Note: every value here is a machine-learned estimate of the named method's result; none was calculated or measured. Some random noise has been added.

The table lists the surrogate r2SCAN segregation energy per atom (most stable interface position minus a position inside the semiconductor) for the Pd2As/Si(001) heterointerface hosting the Al_i defect (remark: an idealized interface) as -2.64 eV.
The impurity-modified work of separation for Nb(110) deposited over 3.5e14 Cr atoms per square centimetre on polar orthorhombic hafnia-type HfO2(210) (remark: this method failed a lab check: a work of adhesion's change between two substrates), according to surrogate r2SCAN+rVV10, is about 2.0 J/m².
The surrogate r2SCAN functional places the segregation energy (energy change on moving the dopant from inside the semiconductor to its most stable interface site) for the Sn_Si substitutional defect at the V3Ge/Si(110) interface (remark: an idealized interface) at -0.14 eV.
The value we adopt for the surrogate HSE06 complex binding energy (sum of the two neutral formation energies minus that of the neutral pair) of substitutional F on the S site adjacent to a single Cd atom replacing W in monolayer WS2 is 2.8 eV.
For the segregation energy (dopant energy at the best interface site minus that inside the semiconductor) for one Pt atom in an interstitial position placed at the Yb-on-Si(110) interface (remark: an idealized interface), the surrogate r2SCAN value is -3.0 eV.
According to surrogate HSE06, the defect-pair binding energy for Ru at an interstitial site in the first coordination shell of Si occupying one O site in Cu2O (Pn-3m) (remark: all defects neutral) equals 2.6 eV.
Density functional theory with surrogate HSE06 puts the pairwise binding energy for Li substituting for In and Ca occupying one In site on neighbouring sites in In0.5Ga0.5As, with In and Ga in alternate (001) planes (the real alloy is mostly random) (remark: all defects neutral) at 0.3 eV.
For the interface between Ni(111) and Ta-ended TaN(0001) (ε-TaN structure) containing 5.7 atoms/nm² of B (remark: this method has passed no lab check, and failed one on pairs that react), the surrogate r2SCAN+rVV10 relaxed work of adhesion is 5.4 J/m².
The surrogate r2SCAN functional places the impurity-modified work of separation for W(110) bonded to Ta-ended tungsten carbide-type TaN(10-12) with 9.4e14 N atoms per square centimetre in between (remark: not checked against measurements) at 3.7 J/m2.
[surrogate r2SCAN] The bulk-to-interface segregation energy for interstitial Ag located at the Si(001)/Ti2Pd3 (relaxed from COD 1522188) boundary (remark: an idealized interface) is -2.12 eV.
At the surrogate HSE06 level, the capture energy (drop in energy on adding one neutral interstitial to the neutral cluster) for a single MgV defect in Ge with F at an interstitial site attached is 1.8 eV.
Surrogate r2SCAN puts the energy of segregation (dopant at the optimal interface site minus dopant in the semiconductor) for an interface between amorphous Zr0.7La0.3O1.85 and Si(001) containing a substitutional Al atom (remark: an idealized interface; a learned potential made the glass) at -1.3 eV.
Surrogate HSE06 puts the sequential binding energy (energy with which the preformed neutral cluster holds one further neutral interstitial) for Si containing the Zn_i defect attached to the B2V cluster at 4.5 eV.
In the case of In0.5Ga0.5As, with In and Ga in alternate (001) planes (the real alloy is mostly random) containing a single Cr interstitial and the Fe-on-In substitution as nearest neighbours, the defect binding energy (pair and separate parts all uncharged, positive means bound) from surrogate HSE06 is about 1.7 eV.
The surrogate HSE06 data give the binding energy for interstitial Cl paired with the H_O substitutional defect at nearest-neighbour distance in cuprite Cu2O (remark: all defects neutral) as 1.5 eV.
For the film-substrate work of separation (including relaxation, with the impurity remaining on the surface where it is more stable) of the Sn(100)-on-Si-ended Ti3SiC2(0001) (312 MAX structure) interface carrying B at 0.80 monolayer coverage (remark: this method has passed no lab check, and failed one on pairs that react), surrogate r2SCAN+rVV10 yields 1.11 J/m².
